Machine-learning estimates, not calculations

Crystal, Theory, Remark, Result
MoP(10-11)/V3B2(100), ML-predicted r2SCAN+rVV10, -, interface separation energy 4.52 J/m2
I-42m Cu2HgSiTe4(001) on Fm-3m LiI(100), ML-predicted r2SCAN+rVV10, -, interface separation energy 0.38 J/m2
ThP(100)/Co2MnSn(100), ML-predicted r2SCAN+rVV10, -, interface separation energy 3.48 J/m2
IrAs3(110)/NdAlO3(11-20), ML-predicted r2SCAN+rVV10, -, interface separation energy 0.97 J/m2
Y(0001) bonded to rutile-structured TiO2(110), ML-predicted r2SCAN+rVV10, this method failed a lab check: a work of adhesion's change between two substrates, work of interfacial separation per unit area 3.65 J/m2
Fm-3m CsF(110) on P63/mmc MgMoN2(10-10), ML-predicted r2SCAN+rVV10, -, interface separation energy 0.59 J/m2
Al(001) bonded to Si-terminated V3Si(111), ML-predicted r2SCAN+rVV10, "this method has passed no lab check, and failed one on pairs that react", work of interfacial separation per unit area 3.15 J/m2
I41/amd Mo2N(101) on Fm-3m Pd(100), ML-predicted r2SCAN+rVV10, -, interface separation energy 4.66 J/m2